Properties predicted by machine learning for materials that may not exist:

Calculations on amorphous Zn76Fe24 oxide with ML-DFT (r2SCAN) (remark: a learned potential made the glass) yield an εs of 13.